Estimated by a model fitted to DFT

1. Cu2O (Pn-3m), N migration by the interstitial mechanism, cuprite, charge 0: ML-predicted r2SCAN rate-limiting migration barrier 1 eV